Estimates, from a fitted model

For each compound: ML-estimated elastic constant C13 [gigapascals]; ML-estimated volume per atom [Å³ per atom]; ML-estimated thermal conductivity k [W/(m K)]
TaAl2: 77, 16.0, 22.4
DySiPb: 47.7, 23, 16.3
InNi2AsS6: 22.3, 19.5, 1.98
Ag9Mo10B6Pd: 130, 13.8, 20.3
Sr(LiO)2: 42.6, 12.1, 6.4
lithium ruthenium germanide (LiRu2Ge2) (space group #139): 89, 15.0, 16.3
LaGa5Ir intermetallic: 63, 19.0, 27.0
GdRu2B2C: 142, 12.2, 20.2
rhodium gallium fluoride (Rh2GaF9): 46.6, 11.8, 3.81
Mn5Sn3 intermetallic: 27.0, 17.6, 6.3
Ca2V2Ni2MoO12: 71, 12.3, 2.21
tungsten carbide (W3C4): 195, 9.9, 78
Ti0.2Al1.8: 53, 16.8, 29.1
iron manganese oxide (Fe0.12Mn1.88O3): 109, 10.4, 3.82